Neural-network predictions for real and hypothetical materials (not simulated directly):

Crystal  Symmetry  Method  Cohesive energy [eV/atom]
Fe3ZnSe4  P-4m2, No. 115  ML-r2SCAN+rVV10  3.84
Au3In2Sn2  C2/m, No. 12  ML-r²SCAN  3.22